Machine-learning estimates, not calculations

Formula  Functional  Remark  Ideal work of separation (W_sep) [J m-2]
P4/mmm CoPt(101) on Cmcm V2B3(010)  ML-estimated r²SCAN+rVV10  -  4.59
P6₃/mmc Zr(10-10) on top of P6/mmm HfB₂(10-11)  ML-estimated r²SCAN+rVV10  -  4.02
Pnnm PtGe₂(110) on top of P6₃mc CuI(0001)B  ML-estimated r²SCAN+rVV10  this method failed a lab check: work of separation  0.26
I4₁md TaP(001) on top of I4/mmm TiAl₃(112)  ML-estimated r²SCAN+rVV10  -  4.49